ML estimates for materials that may not exist

With ML-r²SCAN+rVV10, we obtain for the HfTe$_2$/PtS$_2$ monolayer junction an unrelaxed work of separation W$_{sep}$ of 0.24 J m-2.

With ML-r²SCAN+rVV10, we obtain for the (10-14) surface of CaCeN2 (R-3m) an E$_{surf}$ of 0.99 J m-2.

Calculations on a-HfO$_2$ covered by crystalline AgLa with ML-r²SCAN (remark: a learned potential made the glass) yield an unrelaxed work of separation of 3.10 J m-2.

With ML-r²SCAN, we obtain for a Pt$_5$As$_8$(100) slab (F$\bar{4}$3m, No. 216) an E$_{surf}$ of 0.86 J m-2.

Calculations on C26H20O4 (P-1) with ML-r²SCAN+rVV10 yield a hole effective mass m$_h$* of 7.1 m0.

With ML-r²SCAN, we obtain for InTiV$_2$N (P4/mmm, No. 123) a plasma frequency of 2.20 eV.

Calculations on the ZrTe$_2$/BiOI monolayer junction with ML-r²SCAN+rVV10 with HSE06 band edges (remark: this method failed a lab check) yield an electron injection barrier of 0.18 eV.

With ML-r²SCAN, we obtain for a Ni$_4$GaHf$_2$Ho$_2$Ge$_4$(001) slab (Cmcm, No. 63) a work function of 3.72 eV.

With ML-r²SCAN, we obtain for Tb4Ti3Al (I4/mcm) (remark: 4f levels left out) a predicted E$_{gap}$ of 0.00 eV.

With ML-r²SCAN+rVV10 with HSE06 band edges, we obtain for monolayer MoTe2 on Ga(010) (remark: this method failed a lab check) an electron injection barrier of 0.55 eV.

Calculations on the dilute limit of Al doping in beta-W with ML-r²SCAN yield a dissolution energy from the elemental solute of 0.01 eV.

Calculations on a SiC$_2$N$_4$(100)/InSe(0001) (P$\bar{6}$m2) stack with ML-r²SCAN+rVV10 with HSE06 band edges yield a valence-band offset (SiC$_2$N$_4$ minus InSe) of -1.58 eV.

With ML-r²SCAN+rVV10, we obtain for Cr(110) on PtCoO$_2$(01$\bar{1}$2) (remark: this method failed a lab check) a work of separation W$_{sep}$ of 3.60 J m-2.

With ML-r²SCAN+rVV10, we obtain for CuZn(110) on B-terminated Mo$_2$B(001) (remark: this method failed a lab check) a work of separation W$_{sep}$ of 3.23 J m-2.

Calculations on Pt$_4$Pd$_2$S$_{11}$ (P$\bar{3}$m1, No. 164) with ML-r²SCAN+rVV10 yield a modulus of rigidity of 27.1 GPa.

With ML-r²SCAN with HSE06 band edges, we obtain for a lithium-on-magnesium substitution in Mg$_3$SeS$_2$ (Immm, No. 71) (remark: further charges may be stable) an E(0/-1) - E$_{VBM}$ of 0.28 eV.

Calculations on the AlGaAs (Al fraction 0.25)/Si heterojunction on Ge(001) with ML-HSE06 + spin-orbit coupling (remark: this method failed a lab check) yield a conduction-band offset (Si minus Al$_{0.25}$Ga$_{0.75}$As) of -0.82 eV.

With ML-GW (G₀W₀@r²SCAN), we obtain for BaSrTi4O10 (P21/c) a predicted E$_{gap}$ of 4.77 eV.

Calculations on interstitial silver diffusion in ZnAg$_2$SiS$_4$ (Pmn2$_1$, No. 31) (ion charge: 1, path: the easiest) with ML-r²SCAN on a learned potential's paths yield a diffusion energy barrier of 0.14 eV.

Calculations on the BaSnO$_3$/KNbO$_3$ heterojunction on KTaO$_3$(001) with an ML model of a dielectric-dependent hybrid + spin-orbit coupling (remark: this method failed a lab check) yield a valence-band offset (BaSnO$_3$ minus KNbO$_3$) of -0.52 eV.

Calculations on Au(001) on CeO$_2$(111) with ML-r²SCAN+rVV10 with HSE06 band edges yield an electron injection barrier of 0.95 eV.

Calculations on the AlSb/AlGaSb (Al fraction 0.375) heterojunction on InSb(001) with ML-HSE06 + spin-orbit coupling (remark: this method failed a lab check) yield a conduction-band offset (Al$_{0.375}$Ga$_{0.625}$Sb minus AlSb) of -0.35 eV.

With ML-r²SCAN+rVV10, we obtain for In5Sb2As2P (P21) (at 300 K) a lattice thermal conductivity without isotope scattering of 11.0 W/(m K).

With ML-r²SCAN+rVV10, we obtain for Na$_8$KCs$_3$B$_4$S$_{12}$ (Pmmn, No. 59) a predicted E$_{gap}$ of 3.19 eV.